Formula, Theory, Remark, Predicted Tauc gap energy ET [eV]
amorphous Si0.87B0.13O1.2N0.49, ML-r2SCAN with HSE06's shift, a learned potential made the glass; this method failed a lab check, 5.50
amorphous Lu0.62La0.38O0.9N0.4, ML-r2SCAN with HSE06's shift, a learned potential made the glass; this method failed a lab check, 3.13
amorphous Te63Sc19Nb18 oxide, ML-r2SCAN with HSE06's shift, a learned potential made the glass; this method failed a lab check, 3.70
amorphous Zn38Se62 (at.%), ML-r2SCAN with HSE06's shift, a learned potential made the glass; this method failed a lab check, 1.83
amorphous (ZrO2)0.798(Al2O3)0.124(SiO2)0.079, ML-r2SCAN with HSE06's shift, a learned potential made the glass; this method failed a lab check, 5.25
amorphous Zr37Sn27Sb23W13 oxide, ML-r2SCAN with HSE06's shift, a learned potential made the glass; this method failed a lab check, 3.96
"amorphous Ta2O5–Na2O (80 mol% Ta2O5, 20 mol% Na2O)", ML-r2SCAN with HSE06's shift, a learned potential made the glass; this method failed a lab check, 4.67
amorphous B71N29 oxynitride with 21% N, ML-r2SCAN with HSE06's shift, a learned potential made the glass; this method failed a lab check, 4.43